formula, space group, theory, remark, predicted E_g^dir [eV]
TaBa3NaO6, "R-3c, No. 167", ML-HSE06, -, 5.11
K6Ta3Nb3O12(LaO3)4, P-62m, ML-r2SCAN, -, 3.14
CsIrHCl6, P1, ML-r2SCAN+rVV10, -, 0.37
AuCsSe, "P-1, No. 2", ML-GW (G₀W₀@r2SCAN), -, 3.15
TiTa2O6, P42/mnm, ML-r2SCAN, -, 0.34
MgBa3O4, "Pm, No. 6", ML-r2SCAN+rVV10, -, 2.93
ZnRb2O2, "P212121, No. 19", ML-HSE06, -, 3.37
ReBiO5, "P212121, No. 19", ML-r2SCAN, -, 3.34
InPaNaP3, "F-43m, No. 216", ML-HSE06+D3, -, 1.89
ZnCaOTe, "Cmcm, No. 63", ML-r2SCAN+rVV10, -, 2.16
Tm2K8Se13, "Cmc21, No. 36", ML-r2SCAN+rVV10, 4f levels left out, 1.24
Hf6BaRbN9, "C2, No. 5", ML-r2SCAN, -, 1.85